Approximate values from a learned model (not first-principles results).

When the CoAl (110)/Nb2O5 (111) (B-type pentoxide type) interface is calculated with ML-r2SCAN+rVV10 (remark: this method failed a lab check), the reversible work per unit area to separate the interface into two free surfaces is 1.3 J m⁻².

We ran ML-r2SCAN+rVV10 on the Hf (0001)/TiAl-ended Ti3AlN (111) (antiperovskite type) interface (remark: this method failed a lab check) and found that its reversible work per unit area to separate the interface into two free surfaces is 4.2 J m⁻².

When the K (110)/HfSiO4 (101) (zircon type) interface is calculated with ML-r2SCAN+rVV10 (remark: this method failed a lab check), the reversible work per unit area to separate the interface into two free surfaces is 0.9 J m⁻².

When the Zn (0001)/GeO2 (101) (rutile structure) interface is calculated with ML-r2SCAN+rVV10 (remark: this method failed a lab check), the reversible work per unit area to separate the interface into two free surfaces is 0.8 J m⁻².

When the Ag (111)/B-ended W2B (001) (CuAl2 type) interface is calculated with ML-r2SCAN+rVV10 (remark: this method failed a lab check), the reversible work per unit area to separate the interface into two free surfaces is 2.4 J m⁻².

When the Pd (001)/HfC (001) (rock salt type) interface is calculated with ML-r2SCAN+rVV10 (remark: this method failed a lab check), the reversible work per unit area to separate the interface into two free surfaces is 3.4 J m⁻².

When the Mo (110)/ZnTiO3 (0001) (ilmenite type) interface is calculated with ML-r2SCAN+rVV10 (remark: this method failed a lab check), the reversible work per unit area to separate the interface into two free surfaces is 1.6 J m⁻².

We ran ML-r2SCAN+rVV10 on the Sr (111)/Hf-ended SrHfO3 (010) (orthorhombic perovskite type) interface (remark: this method failed a lab check) and found that its reversible work per unit area to separate the interface into two free surfaces is 1.4 J m⁻².